ML estimates for possibly hypothetical materials (not first-principles results)

Compound, Space group, Theory, Remark, Result
Pb(110)/Cu2ZnGeS4(110) stack, -, ML-r2SCAN+rVV10, this method failed a lab check, work of separation 0.7 J m-2
SiB4Au2S5, P-1, ML-G0W0 with spin-orbit coupling, -, estimated band-gap energy 2.2 eV
junction between Al0.1875Ga0.8125As and AlAs0.3125P0.6875 on Ge(110), -, ML-HSE06 + SOC, this method failed a lab check, valence-band offset (Al0.1875Ga0.8125As minus AlAs0.3125P0.6875) 0.7 eV
"non-crystalline HfZrSiOxNy (Hf:Zr:Si = 60:27:13, O:N = 86:14)", -, ML-r2SCAN with HSE06's shift, a learned potential made the glass; this method failed a lab check, estimated optical gap E_opt from Tauc extrapolation 4.1 eV